orthorhombic BiCuSnS4 in Imma
functional: ML-r²SCAN
modulus of rigidity: 27 GPa

rhombohedral TeSe2 in R-3m, antimony-for-tellurium substitution (Sb_Te)
functional: ML-DD-RSH-CAM
remark: further charges may be stable
donor level (+1/0) above E_v: 0.3 eV

orthorhombic C12H8S4 in Cmcm
functional: ML-r²SCAN
estimated E_g: 2.6 eV

rhombohedral Mg3Cd3Ag4P20 in R3m
functional: ML-r²SCAN
m_h*: 0.6 m_0

trigonal TlInThCl6 in P-31c
functional: ML-r2SCAN+rVV10
effective mass of electrons: 15 m_0

monoclinic MoCrF2 in C2/m
functional: ML-r2SCAN+U+rVV10
ΔH_f: -1.7 eV per atom

In0.375Ga0.625As0.8125Sb0.1875/GaAs0.75Sb0.25, coherently strained to (110)-oriented GaSb
functional: ML-HSE06+SOC
remark: this method failed a lab check
valence band offset ΔE_v (positive if lower in GaAs0.75Sb0.25): -0.1 eV

amorphous Zr-Te-O-N (cation ratio Zr:Te = 51:49, N/(N+O) = 0.21)
functional: ML-r²SCAN
remark: a learned potential made the glass
dielectric constant κ (static): 22

In0.8125Al0.1875As/In0.75Ga0.25As0.3125P0.6875, coherently strained to (001)-oriented GaAs
functional: ML-HSE06+SOC
remark: this method failed a lab check
valence band offset ΔE_v (positive if lower in In0.75Ga0.25As0.3125P0.6875): 0.3 eV

rhombohedral Mg9Zn3Te4S8 in R32
functional: ML-HSEsol
static dielectric constant ε_0: 8

Y4AlZnFe3Ag2Ru in Pmm2
functional: ML-r²SCAN
ΔH_f: -0.2 eV per atom

hexagonal Ga9B3Te2N3O8F3 in P-6m2
functional: ML-r2SCAN+rVV10
estimated E_g: 0.9 eV